Estimates for ideal, clean interfaces

Crystal & Functional & Remark & Ideal work of separation [J m-2] \\
\hline
hexagonal Mg(10-10) covered by cubic YZn(110) & ML-r2SCAN+rVV10 & - & 1.88 \\
scheelite-structured HfGeO4(112) with an AgMg(110) overlayer & ML-r2SCAN+rVV10 & this method failed a lab check: a work of adhesion's change between two substrates & 1.88 \\